According to ML-r2SCAN, HfW2Ru3 [P4/mmm] has an atomic volume of 15.4 Å^3/atom.
At the ML-r2SCAN level, Pa5Zr4Fe [P4/mmm] shows an atomic volume of 22.7 Å^3/atom.